Rough figures, taken from calculations and perturbed at random

* Hf0.5Zr0.5O2 in hafnia's polar orthorhombic form, with Hf and Zr in alternate (001) planes, F on O's site next to a vacancy of Hf: approximate HSE06 (remark: the host may rearrange around F_O–v_Hf(0); F_O–v_Hf can rearrange into a lower defect; the host may rearrange around v_Hf(-1); v_Hf can rearrange into a lower defect) binding energy for F_O(+1) + v_Hf(-1) → F_O–v_Hf(0) 0.74 eV
* AlN, interstitial Si atom carrying total charge 0, wurtzite: approximate HSE06 activation energy for migration (within the (0 0 1) plane) 0.66 eV
* silicon, complex of a tin atom occupying a silicon site and interstitial silicon: approximate HSE06 thermodynamic +2/0 level above the valence band 0.89 eV
* h-BN (P63/mmc), C_N-Si_B complex: approximate HSE06 complex binding energy for total charge +1 -0.26 eV
* baddeleyite (ZrO2), Hf replacing a Zr atom next to a H atom at an interstitial site: approximate HSE06 binding energy (positive if they attract) (Hf_Zr(0) + H_i(-1) → Hf_Zr–H_i(-1)) 0.22 eV
* monoclinic HfO2, F on O's site next to interstitial N: approximate HSE06 (remark: F_O–N_i can rearrange into a lower defect) +4/+3 level relative to the VBM 0.65 eV
* InGaZnO4 (P2/m), nearest-neighbour configuration of N occupying one O site and Al at a site normally held by Ga, an ordered alloy: approximate HSE06 (remark: Al_Ga–N_O(+5) may not be converged; N_O(+5) may not be converged) binding energy at E_F = the valence band's top -0.27 eV
* alpha-GaN, In_Ga substitutional defect in the first coordination shell of Fe occupying one Ga site: approximate HSE06 defect-pair binding energy for Fe_Ga(0) + In_Ga(0) → Fe_Ga–In_Ga(0) 0.1 eV